Machine-learning estimates, not calculations

Calculations on a C substitutional on O neighboring interstitial Fe in monoclinic HfO2 in P2_1/c, monoclinic with surrogate hybrid DFT (HSE06) yield a pair binding energy for (C_O-Fe_i)^{-} from C_O^{2-} + Fe_i^{+} (isolated defects minus complex) of 1.46 eV.

Calculations on a Mn substitutional on Al neighboring a N substitutional on O in rhombohedral AlLaO3 in R-3c, rhombohedral with ML-predicted hybrid DFT (HSE06) yield a pair binding energy for (Mn_Al-N_O)^{5+} from Mn_Al^{2+} + N_O^{3+} (isolated defects minus complex) of -0.35 eV.

Calculations on a Ga substitutional on O neighboring interstitial N in α-Al2O3 in R-3c, rhombohedral with ML-estimated hybrid DFT (HSE06) yield a pair binding energy for (Ga_O-N_i)^{4+} from Ga_O^{3+} + N_i^{+} (isolated defects minus complex) of 1.75 eV.

Calculations on Si on Ga's site next to interstitial Be in wurtzite GaN in P63mc with estimated hybrid DFT (HSE06) yield a pair binding energy for p-type limit, E_F = E_v (isolated defects minus complex) of -0.97 eV.

With ML-hybrid DFT (HSE06), we obtain for interstitial H neighboring interstitial Na in alpha-quartz SiO2 (remark: shallow levels aren't counted) a (0/2+) CTL above the VBM of 3.68 eV.

Calculations on an Al substitutional on Y neighboring interstitial Ni in cubic Y2O3 in Ia-3, cubic with surrogate hybrid DFT (HSE06) (remark: shallow levels aren't counted) yield a (2-/-) CTL above the VBM of 5.39 eV.

With ML-predicted hybrid DFT (HSE06), we obtain for a Zr substitutional on Ga neighboring a Zr substitutional on Ga in β-Ga2O3 a pair binding energy for Fermi level at the host's own trapped hole's level (isolated defects minus complex) of -0.31 eV.

Calculations on Al hopping between interstitial positions in rock-salt MgO in Fm-3m, cubic (singly negative) with estimated DFT (r2SCAN) yield a migration barrier of 1.24 eV.

With ML-estimated hybrid DFT (HSE06), we obtain for a Sr substitutional on Zr neighboring interstitial Be in monoclinic ZrO2 (remark: shallow levels aren't counted) a (2-/0) CTL above the VBM of 4.67 eV.

Calculations on an Ag substitutional on Si neighboring a Ge substitutional on Si in 4H-SiC in P6_3mc, hexagonal with ML-hybrid DFT (HSE06) (remark: shallow levels aren't counted) yield a (3-/2-) CTL above the VBM of 2.45 eV.

Calculations on Na on Hf's site next to Sr on Hf's site in HfZrO4 in Pc (an ordered alloy) with ML-predicted hybrid DFT (HSE06) yield a pair binding energy for (Na_Hf-Sr_Hf)^{-} from Na_Hf^{-} + Sr_Hf^{0} (isolated defects minus complex) of 1.1 eV.

Calculations on Hf hopping between interstitial positions in wurtzite AlN in P6_3mc, hexagonal (net charge +4) with estimated DFT (r2SCAN) yield a migration barrier of 1.85 eV.

With ML-predicted hybrid DFT (HSE06), we obtain for substitutional Ge neighboring substitutional Pd in diamond cubic Si in Fd-3m, cubic (remark: shallow levels aren't counted) a (-/0) CTL above the VBM of 0.94 eV.

With estimated hybrid DFT (HSE06), we obtain for an As substitutional on In neighboring an In-site vacancy in cubic InP in F-43m, cubic (remark: shallow levels aren't counted) a (0/+) CTL above the VBM of 0.26 eV.

With ML-estimated hybrid DFT (HSE06), we obtain for a Ga substitutional on Mo neighboring a Ta substitutional on Mo in 2H-MoS2 (remark: shallow levels aren't counted) a (3-/2-) CTL above the VBM of 0.97 eV.

Calculations on a Cd substitutional on Si neighboring a N-site vacancy in beta-Si3N4 with ML-predicted hybrid DFT (HSE06) yield a pair binding energy for neutral defects (isolated defects minus complex) of 5.16 eV.

Calculations on Fe hopping between interstitial positions in zircon-type HfSiO4 in I4_1/amd, tetragonal (doubly positive) with ML-predicted DFT (r2SCAN) yield a migration barrier of 0.67 eV.

Calculations on a Mo substitutional on Si neighboring a P substitutional on Si in sinoite (Si2N2O) with surrogate hybrid DFT (HSE06) yield a pair binding energy for E_F = E_v + E_g/2 (isolated defects minus complex) of 0.36 eV.

With estimated hybrid DFT (HSE06), we obtain for a C substitutional on O neighboring a Mg substitutional on Zn in wurtzite ZnO a pair binding energy for (C_O-Mg_Zn)^{4+} from C_O^{4+} + Mg_Zn^{0} (isolated defects minus complex) of 0.02 eV.

With ML-estimated hybrid DFT (HSE06), we obtain for a Fe substitutional on Ti neighboring a Si substitutional on O in tetragonal TiSrO3 a pair binding energy for (Fe_Ti-Si_O)^{6+} from Fe_Ti^{0} + Si_O^{6+} (isolated defects minus complex) of 0.87 eV.

Calculations on a C substitutional on La neighboring a Ti substitutional on La in hexagonal La2O3 in P-3m1, trigonal with estimated hybrid DFT (HSE06) (remark: shallow levels aren't counted) yield a (4+/5+) CTL above the VBM of 0.17 eV.

Calculations on Ru hopping between interstitial positions in zinc-blende BN in F-43m, cubic (singly positive) with ML-DFT (r2SCAN) yield a migration barrier of 1.59 eV.

With ML-predicted DFT (r2SCAN), we obtain for Pd migration by the interstitial mechanism in AlAs in F-43m (zinc-blende, charge +1) a migration barrier of 0.41 eV.

With surrogate hybrid DFT (HSE06), we obtain for a C substitutional on O neighboring a Se substitutional on O in bixbyite Sc2O3 a pair binding energy for neutral defects (isolated defects minus complex) of 1.26 eV.